Approximate values: calculated results with some random noise added.

Property: segregation energy (from the interior of Al0.25Ga0.75N); system: Te in place of N at the interface of Al0.25Ga0.75N on GaN(0001) (2.85×10¹⁴ per cm²); approximate hybrid DFT (HSE06) value: about -0.27 eV.
Question: For the Sc-on-Al or Sc-on-Ga substitutional defect at the interface of Al0.25Ga0.75As on (001) GaAs (1.56×10¹⁴ cm⁻²), what is the segregation energy (from the interior of GaAs) in approximate DFT (r2SCAN)? Answer: about -0.09 eV.
As for interstitial H at the Si0.5Ge0.5/Si(001) interface (1.69×10¹⁴ cm⁻²) (remark: the alloy is an ordered stand-in), the segregation energy (from the interior of Si) with approximate DFT (r2SCAN) comes out at 0.06 eV.
Based on approximate hybrid DFT (HSE06), the segregation energy (from the interior of Si0.5Ge0.5) for interstitial Li at the Si0.5Ge0.5/Si(001) interface (1.69×10¹⁴ cm⁻²) (remark: the alloy is an ordered stand-in) is estimated at about 0.00 eV.
The approximate DFT (r2SCAN) value of the segregation energy (from the interior of InP) for the Sn-on-Ga or Sn-on-In substitutional defect at the interface of In0.5Ga0.5As on (001) InP (1.43×10¹⁴ cm⁻²) is about -0.22 eV.
At the approximate DFT (r2SCAN) level, the segregation energy (from the interior of Si0.25Ge0.75) for boron replacing germanium or silicon at the interface between the Ge layer and the Si0.25Ge0.75(001) substrate (1.59×10¹⁴ cm⁻²) (remark: the alloy is an ordered stand-in) is about -0.06 eV.
